Learned estimates of DFT results for materials that may not exist (not first-principles results)

ML-r2SCAN run on Ru [#194], isolated Mn impurity finished: enthalpy of solution from the pure element = 0.14 eV
ML-r2SCAN run on Ir [#225], isolated V impurity finished: enthalpy of solution from the pure element = -2.01 eV
ML-r2SCAN run on Mo, isolated Ga impurity finished: enthalpy of solution from the pure element = -0.22 eV
ML-r2SCAN run on Al, isolated Mn impurity finished: enthalpy of solution from the pure element = -0.61 eV